Estimated by a model fitted to DFT

{"formula": "alpha-SnO", "sg": "#129", "case": "Br_O–Vac_Sn", "xc": "surrogate HSE06", "pair binding energy (Br_O⁺ + Vac_Sn²⁻ + h⁺ ⇌ (Br_O-Vac_Sn)⁰, positive if bound) [eV]": 1.66}
{"formula": "bixbyite In2O3", "sg": "Ia-3", "case": "Ca on In's site next to S on O's site", "xc": "ML-HSE06", "pair binding energy (Ca_In⁻ + S_O²⁺ ⇌ (Ca_In-S_O)⁺, positive if bound) [eV]": 1.18}
{"formula": "diamond (C)", "case": "B_C–Cu_C", "xc": "ML-HSE06", "pair binding energy (B_C⁻ + Cu_C²⁻ ⇌ (B_C-Cu_C)³⁻, positive if bound) [eV]": -1.94}
{"formula": "B4 ZnO", "case": "Li_i–Li_i", "xc": "estimated HSE06", "pair binding energy (EF at the VBM, positive if bound) [eV]": -0.32}
{"formula": "cuprite (Cu2O)", "case": "Mo_Cu–Fe_i", "xc": "ML-HSE06", "pair binding energy (neutral defects, positive if bound) [eV]": 0.37}
{"formula": "β-Ga2O3", "sg": "C2/m", "case": "N on O's site next to interstitial Ni", "xc": "ML-HSE06", "pair binding energy (Fermi level at the host's own trapped hole's level, positive if bound) [eV]": -2.85}
{"formula": "monoclinic ZrO2", "sg": "P21/c", "case": "Nb on Zr's site next to P on O's site", "xc": "ML-estimated HSE06", "pair binding energy (Nb_Zr⁻ + P_O⁻ ⇌ (Nb_Zr-P_O)²⁻, positive if bound) [eV]": 0.18}
{"formula": "wurtzite AlN", "case": "As_Al–Sc_Al", "xc": "ML-HSE06", "pair binding energy (As_Al⁺ + Sc_Al⁰ ⇌ (As_Al-Sc_Al)⁺, positive if bound) [eV]": 0.21}
{"formula": "zinc-blende GaSb", "case": "complex formed by aluminum replacing gallium and interstitial vanadium", "xc": "ML-HSE06", "pair binding energy (Al_Ga⁰ + vanadium_i⁺ ⇌ (Al_Ga-vanadium_i)⁺, positive if bound) [eV]": 0.12}
{"formula": "wurtzite GaN", "case": "Sn_Ga–O_i", "xc": "ML-predicted HSE06", "pair binding energy (Sn_Ga⁺ + O_i⁰ ⇌ (Sn_Ga-O_i)⁺, positive if bound) [eV]": -0.04}
{"formula": "β-Si3N4", "case": "O_N–Na_i", "xc": "estimated HSE06", "pair binding energy (neutral defects, positive if bound) [eV]": 2.89}
{"formula": "α-quartz SiO2", "sg": "P3221", "case": "Sn on Si's site next to interstitial Cr", "xc": "surrogate HSE06", "pair binding energy (EF at the CBM, positive if bound) [eV]": 0.92}
{"formula": "cubic BN", "case": "F_N–Re_B", "xc": "surrogate HSE06", "pair binding energy (F_N⁻ + Re_B⁻ ⇌ (F_N-Re_B)²⁻, positive if bound) [eV]": 3.64}
{"formula": "hafnon (HfSiO4)", "case": "B_Si–P_Hf", "xc": "ML-predicted HSE06", "pair binding energy (EF at midgap, positive if bound) [eV]": 0.82}
{"formula": "4H-SiC", "sg": "#186", "case": "complex formed by vanadium replacing silicon and vanadium replacing silicon", "xc": "ML-predicted HSE06", "pair binding energy (vanadium_Si⁺ + vanadium_Si⁺ ⇌ (vanadium_Si-vanadium_Si)²⁺, positive if bound) [eV]": -0.3}
{"formula": "m-HfO2", "case": "Li_Hf–P_Hf", "xc": "estimated HSE06", "pair binding energy (Li_Hf³⁻ + P_Hf⁺ ⇌ (Li_Hf-P_Hf)²⁻, positive if bound) [eV]": 1.44}
{"formula": "diamond-cubic Ge", "sg": "Fd-3m", "case": "Zn on Ge's site next to interstitial N", "xc": "ML-HSE06", "pair binding energy (EF at midgap, positive if bound) [eV]": 0.98}
{"formula": "α-Al2O3", "sg": "#167", "case": "B_Al–Y_Al", "xc": "ML-estimated HSE06", "pair binding energy (neutral defects, positive if bound) [eV]": 0.43}
{"formula": "anatase TiO2", "sg": "I41/amd", "case": "Ca on Ti's site next to interstitial Mn", "xc": "surrogate HSE06", "pair binding energy (Ca_Ti²⁻ + Mn_i⁺ ⇌ (Ca_Ti-Mn_i)⁻, positive if bound) [eV]": 0.47}
{"formula": "diamond cubic Si", "sg": "Fd-3m", "case": "interstitial K next to interstitial Mn", "xc": "ML-estimated HSE06", "pair binding energy (K_i⁺ + Mn_i⁰ + e⁻ ⇌ (K_i-Mn_i)⁰, positive if bound) [eV]": 0.39}
{"formula": "c-BAs", "case": "C_As–Ta_B", "xc": "ML-predicted HSE06", "pair binding energy (neutral defects, positive if bound) [eV]": 2.52}
{"formula": "zinc-blende AlAs", "sg": "F-43m", "case": "N on As's site next to a vacancy of As", "xc": "ML-estimated HSE06", "pair binding energy (EF at midgap, positive if bound) [eV]": 0.23}
{"formula": "2H-MoS2", "case": "As_Mo–Re_Mo", "xc": "ML-predicted HSE06", "pair binding energy (EF at the CBM, positive if bound) [eV]": 0.02}
{"formula": "hexagonal La2O3", "case": "N_O–Zn_La", "xc": "ML-HSE06", "pair binding energy (neutral defects, positive if bound) [eV]": 1.84}